Calculated results with some random noise added

compound & space group & system & functional & remark & binding energy for all-neutral constituents [eV] \\
\hline
HfO2 & Pca21 & Zr on Hf's site next to a vacancy of Hf & approximate HSE06 & Zr_Hf–v_Hf(0) has rearranged away from the named sites; the host may rearrange around Zr_Hf–v_Hf(0); Zr_Hf–v_Hf can rearrange into a lower defect; v_Hf(0) can rearrange into a lower defect; the host may rearrange around v_Hf(0); v_Hf can rearrange into a lower defect & -0.37 \\